* Cs2 Ga4 O7 [P-3m1]: ML-r2SCAN hole effective mass 3.3 m_e
* Li1 O5 Sb1 Si1 [C2/c]: ML-r2SCAN hole effective mass 3.07 m_e
* Ag1 Cu1 F12 Rb4 Ti1 [I4<sub>1</sub>md]: ML-r2SCAN+U hole effective mass 4.1 m_e
* K3 Li1 S6 Ti2 [C2/m]: ML-r2SCAN hole effective mass 0.75 m_e
* Li4Ni3Ti2O9 [C2/m]: ML-r2SCAN hole effective mass 3.05 m_e
* Co1 Li4 Mn1 O6 [C2]: ML-r2SCAN+U hole effective mass 4.1 m_e
* Cs2 Fe3 Nb1 S1 Se5 [P-1]: ML-r2SCAN hole effective mass 7.7 m_e
* Ag1 In1 O4 Sr2 [P4/mmm]: ML-r2SCAN hole effective mass 0.80 m_e
* Cs5 F10 La1 Pb1 [Pmma]: ML-r2SCAN hole effective mass 4.5 m_e
* O6 Pd1 Te1 Ti1 [P-31c]: ML-r2SCAN hole effective mass 5.0 m_e
* Al1 Ca2 N4 Ta1 [Pmn2<sub>1</sub>]: ML-r2SCAN hole effective mass 2.08 m_e
* O12 Ti1 V7 [P1]: ML-r2SCAN+U hole effective mass 7.6 m_e
* As4 Ca1 [P4<sub>1</sub>2<sub>1</sub>2]: ML-r2SCAN+rVV10 hole effective mass 1.70 m_e
* Tl3Y2BiTe6 [Aem2]: ML-r2SCAN+rVV10 hole effective mass 0.305 m_e
* C<sub>14</sub>H<sub>9</sub>Cu<sub>2</sub>N<sub>5</sub>S<sub>2</sub> [Pna2<sub>1</sub>]: ML-r2SCAN+rVV10 hole effective mass 4.4 m_e
* Al1 O6 Sb1 Ti1 [P4<sub>2</sub>nm]: ML-r2SCAN+U hole effective mass 1.65 m_e
* Be1 O16 P2 Sc2 Si1 Ta2 [P2<sub>1</sub>/c]: ML-r2SCAN hole effective mass 7.4 m_e
* Hf2In2SbAsO12 [P-31c]: ML-r2SCAN hole effective mass 5.1 m_e
* Co1 Ni1 O6 Se2 [Pnma]: ML-r2SCAN+U hole effective mass 5.9 m_e
* Hf2 Li2 Na4 Se9 Zr1 [C2/m]: ML-r2SCAN hole effective mass 0.68 m_e
* La1 Pu1 Rb2 Se4 [P2/m]: ML-r2SCAN+rVV10 hole effective mass 1.60 m_e
* Cu1 O2 Pd1 [Pmna]: ML-r2SCAN hole effective mass 1.92 m_e
* F4 Fr2 O1 Se1 [Cmcm]: ML-r2SCAN hole effective mass 15.4 m_e
* Cs3Ag5Cl8 [Pca21]: ML-r2SCAN hole effective mass 1.82 m_e